Machine-learning estimates, not calculations

ML-predicted HSE06 gives the Mg_In-Mo_In complex in zinc-blende InP (F-43m) a complex binding energy, Mg_In(-1) + Mo_In(+3) → Mg_In–Mo_In(+2) of 0.71 eV.
ML-estimated HSE06 predicts that the Fe_Al-Mn_Al complex in wurtzite AlN has a binding energy (positive if they attract) (Fe_Al(0) + Mn_Al(+1) → Fe_Al–Mn_Al(+1)) of 0.22 eV.